Machine-learning estimates, not calculations

[ML-HSE06] β-Ga2O3 (C2/m), Mo on Ga's site next to S on O's site (remark: shallow levels aren't counted): donor level (+/0) above Ev = 3.06 eV
[ML-HSE06] romarchite (SnO), (Al_Sn + Sr_Sn) complex (remark: shallow levels aren't counted): transition level (+/-) above Ev = 0.31 eV
[estimated HSE06] hexagonal GaN, (Al_Ga + C_i) complex (remark: shallow levels aren't counted): double donor level (2+/+) above Ev = 1.17 eV
[ML-predicted HSE06] ferroelectric orthorhombic HfO2, (Vac_O + N_i) complex (remark: shallow levels aren't counted): transition level (4+/3+) above Ev = 1.32 eV
[ML-estimated HSE06] w-AlN, defect pair of Ta substituting for Al and vanadium in an interstitial position (remark: shallow levels aren't counted): double acceptor level (-/2-) above Ev = 5.6 eV
[ML-HSE06] h-BN (P63/mmc), Zn on B's site next to Zn on B's site (remark: shallow levels aren't counted): acceptor level (0/-) above Ev = 1.66 eV
[surrogate HSE06] A-La2O3, (S_O + Vac_La) complex (remark: shallow levels aren't counted): transition level (5+/3+) above Ev = 1.3 eV
[ML-estimated HSE06] zinc-blende Si0.5Ge0.5 (F-43m), (Zn_Si + Ni_i) complex, chemically ordered alloy (remark: shallow levels aren't counted): acceptor level (0/-) above Ev = 0.34 eV
[surrogate HSE06] α-quartz GeO2 (P3121), (Ag_Ge + Cd_Ge) complex (remark: shallow levels aren't counted): double acceptor level (-/2-) above Ev = 2.84 eV
[surrogate HSE06] cubic CeO2, (Be_i + Mn_i) complex (remark: shallow levels aren't counted): acceptor level (0/-) above Ev = 3.38 eV
[estimated HSE06] monoclinic ZrO2 (P21/c), (Re_Zr + Re_Zr) complex (remark: shallow levels aren't counted): acceptor level (0/-) above Ev = 4.59 eV
[ML-HSE06] wurtzite ZnO, (Vac_O + Li_i) complex (remark: shallow levels aren't counted): transition level (3+/+) above Ev = 1.14 eV
[ML-predicted HSE06] zinc-blende ZnS (F-43m), (Na_Zn + O_i) complex (remark: shallow levels aren't counted): transition level (-/3-) above Ev = 2.46 eV
[estimated HSE06] InGaZnO4 (P2/m), (Mg_In + Re_Zn) complex, chemically ordered alloy (remark: shallow levels aren't counted): double donor level (2+/+) above Ev = 1.97 eV
[ML-estimated HSE06] ordered Hf0.5Zr0.5O2 (Pc), (Ca_Hf + Mg_Zr) complex, chemically ordered alloy (remark: shallow levels aren't counted): donor level (+/0) above Ev = 0.67 eV
[estimated HSE06] corundum (Al2O3), (Ca_Al + F_O) complex (remark: shallow levels aren't counted): double donor level (2+/+) above Ev = 0.27 eV
[ML-predicted HSE06] 4H-SiC, defect pair of vanadium substituting for Si and Na in an interstitial position (remark: shallow levels aren't counted): double donor level (2+/+) above Ev = 0.64 eV
[estimated HSE06] wurtzite BeO (P63mc), (Ta_Be + Zr_Be) complex (remark: shallow levels aren't counted): double acceptor level (-/2-) above Ev = 8.52 eV
[ML-predicted HSE06] bixbyite In2O3 (Ia-3), Na on In's site next to interstitial K (remark: shallow levels aren't counted): donor level (+/0) above Ev = 0.55 eV
[surrogate HSE06] zinc-blende GaP (F-43m), Ta on Ga's site next to interstitial P (remark: shallow levels aren't counted): acceptor level (0/-) above Ev = 1.61 eV
[ML-estimated HSE06] 2H-WSe2, (Re_W + Fe_i) complex (remark: shallow levels aren't counted): double donor level (2+/+) above Ev = 0.35 eV
[surrogate HSE06] diamond cubic Si, (Pd_Si + Se_Si) complex (remark: shallow levels aren't counted): donor level (+/0) above Ev = 0.71 eV
[ML-estimated HSE06] low quartz (SiO2), (C_O + Vac_Si) complex (remark: shallow levels aren't counted): triple acceptor level (2-/3-) above Ev = 6.82 eV
[ML-estimated HSE06] CaF2 (Fm-3m), Ga on F's site next to a vacancy of Ca (remark: shallow levels aren't counted): triple acceptor level (2-/3-) above Ev = 7.09 eV